Compound; Theory; Minimum interfacial distance [Å]
Rb2Se(110) (Fm-3m)/Si3N4(11-20) (P63/m) junction; ML-r2SCAN+rVV10; 2.23
YN(100) (Fm-3m)/Si(111) (Fd-3m) junction; ML-r2SCAN+rVV10; 1.80
LaMg3(111) (Fm-3m)/Nb(111) (Im-3m) junction, coincidence cell 4; ML-r2SCAN+rVV10; 2.81
Rh2O3(100) (Pbcn)/CaPdF6(01-12) (R-3) junction; ML-r2SCAN+rVV10; 2.00